{"compound": "KLiS3Zr", "space_group": "Cmcm", "method": "ML-r²SCAN+rVV10 shifted to the HSE06 gap", "direct absorption onset at α = 10 μm⁻¹ [eV]": 2.90}
{"compound": "Mg2CoPt3Ge4", "space_group": "P-4m2", "method": "ML-r2SCAN meta-GGA", "negative of the ratio of the real to the imaginary part of the permittivity at 633 nm": 0.31}